| compound | symmetry | case | method | remark | result |
|---|---|---|---|---|---|
| K0.5Na0.5TaO3/SrZrO3 on BaSnO3(001) | - | - | an ML model of a dielectric-dependent hybrid + SOC | this method failed a lab check | valence band step from SrZrO3 to K0.5Na0.5TaO3 0.53 eV |
| BaSrTbMoO6 | C2/m | - | ML-r2SCAN+U and HSE06 | - | εs 36.6 |
| P212121 BaGeO3(001) on P42/mnm FeGa3(101) | - | - | ML-r2SCAN+rVV10 with HSE06 band edges | - | valence band step from FeGa3 to BaGeO3 -3.87 eV |
| InGaP2 (110) with a ScAu overlayer | - | - | ML-r2SCAN with HSE06 band edges | this method failed a lab check | φBn 0.68 eV |
| GaAs (110) with an ErAu overlayer | - | - | ML-r2SCAN with HSE06 band edges | this method failed a lab check; 4f levels left out | φBn 0.46 eV |
| Dy4Hg9Cl12O11 | P213 | - | ML-GW (G0W0 from r2SCAN) | 4f levels left out | predicted band gap 3.65 eV |
| 6H hexagonal perovskite Ba3Cr2MoO9 | - | - | ML-r2SCAN+U and HSE06 | - | electronic contribution to the dielectric constant 5.16 |
| Ba8Ru8S27 | P1, no. 1 | neutral point defect Vac_S, under sulfur-rich conditions | ML-r²SCAN | - | defect formation enthalpy ΔHf 0.63 eV |